Estimates, from a fitted model

# ML-estimated Debye temperature [K]; ML-estimated coefficient of thermal conductivity [W/(m K)]; ML-estimated highest Γ-point phonon frequency [cm⁻¹]; ML-estimated shear modulus [GPa]; ML-estimated Vickers hardness [GPa]
LaSrDyO4: 384, 1.6, 603, 57, 5.9
In2BiAs: 176, 3.0, 202, 20, 1.70
CsCuZrO3: 272, 1.4, 758, 26, 5.0
Pb2CuTe0.3W0.7O6: 254, 1.3, 873, 33, 3.57
RbGaO2: 342, 4.2, 739, 33, 4.14
KMn13: 366, 4.6, 324, 51, 4.98
CaSbWAgO7: 356, 1.5, 873, 50, 5.7
CoNiVGe: 308, 6.5, 245, 53, 5.8
In2Mo3C: 330, 16, 610, 79, 4.47
AsSY: 366, 3.4, 287, 55, 3.45
Pr(Si3Ru)4: 543, 6.1, 474, 100, 10.3
SrPtSn3: 199, 23, 181, 22, 2.50
Sc3IrSi: 321, 2.6, 369, 51, 8.4
C6Br7Cl3Bi: 124, 0.9, 1258, 4.5, 1.16
Im-3 CaRu4Sb12: 269, 2.2, 244, 50, 4.88
TbRhSb: 248, 9, 199, 48, 4.63
Ca6Nb3Fe5Ag2O22: 469, 2.0, 767, 61, 6.8
Ce2Pd2In: 198, 9, 164, 29, 3.77
Zr4.61Ru0.39Sn3 (P63/mcm, No. 193): 289, 5.4, 265, 61, 6.1
SbRuSi: 392, 10, 425, 80, 8.6
Mg3Sb0.4477V0.0498Bi1.4925Te0.01: 179, 1.1, 251, 14, 0.64
CsCuS: 150, 1.1, 358, 8, 1.13
LiN6: 337, 3.0, 2308, 12, 1.03
Nb0.86Ru1.14: 343, 11, 278, 75, 6.5
Mn2.05Ni0.1Ir5B2: 301, 10, 500, 110, 7.1
La5Ge2Rh3: 182, 3.4, 200, 20, 3.33
Fe5Ti: 436, 24, 335, 77, 5.8
YMo2Si2C: 447, 15, 608, 100, 7.7
SrRu2: 217, 14, 257, 35, 4.17
Al3Cu5SiTe6S3: 249, 1.7, 471, 25, 3.25
SnGa4Te7: 184, 1.0, 238, 15, 2.21
BiIr2: 200, 7.7, 197, 60, 4.72